According to ML-r2SCAN with HSE06's shift, In30Ge28Si20Se22 glass (at.%) (remark: a learned potential made the glass; this method failed a lab check) has an estimated band gap energy by the Tauc method of 0.49 eV.
At the ML-r2SCAN level, orthorhombic TaPtBe (100) (space group Pnma, no. 62) shows a workfunction of 4.14 eV.
At the ML-r2SCAN level, hexagonal K3Si26H9 (space group P63mc, no. 186) shows a shear modulus of 34.7 GPa.
At the ML-r2SCAN level, tetragonal NiAuAs (space group I4/mmm, no. 139) shows a shear modulus of 26.4 GPa.